Machine-learning estimates for known or invented materials (not first-principles results).

With ML-r2SCAN+U, we obtain for monoclinic YHoO3 (Pc, #7) an E_f of -3.92 eV per atom.
With ML-r2SCAN, we obtain for tetragonal BeIn2Ca4 (I4/mmm, #139) an E_f of -0.29 eV per atom.
With ML-r2SCAN, we obtain for hexagonal Cd2Er (P6322, #182) an E_f of -0.33 eV per atom.
With ML-HSE06, we obtain for rhombohedral Al2InZnAs3S (R3m, #160) an E_f of -0.60 eV per atom.